Calculated results with some random noise added

approximate HSE06 gives the barium–zirconium complex (Ba_{Hf}–Zr_{Hf}) in monoclinic HfO₂ (P2₁/c) (remark: the host may rearrange around Ba_Hf–Zr_Hf(+1); a lower state of Ba_Hf–Zr_Hf(+1) may be missing; the host may rearrange around Ba_Hf–Zr_Hf(0)) a transition level above valence band (+1/0) of 0.57 eV.